formula & theory & remark & mass density (ρ) [g/cm^3] \\
\hline
a-Hf–Al–Sc–O–N (24.4 at.% Hf, 10.1 at.% Al, 6.1 at.% Sc, 32.1 at.% O and 27.3 at.% N) & ML-r2SCAN+rVV10 & a learned potential made the glass & 7.8 \\
amorphous Bi91Te9 oxide & ML-r2SCAN+rVV10 & a learned potential made the glass & 8.1 \\